Machine-learning estimates, not calculations

{"compound": "cubic Y2O3", "space_group": "Ia-3", "system": "C on Y's site next to interstitial Li", "method": "ML-HSE06", "binding energy E_b (isolated defects minus complex) for (C(Y)–Li(i))^{3-} formed from C(Y)^{4-} + Li(i)^{+} [eV]": 2.57}